# Learned estimates of DFT results (not first-principles results)

Task: estimate the ML-DFT-r2SCAN result for the (100) facet of Mo₂NaO₅ (space group #12).
Answer: work function 2.87 eV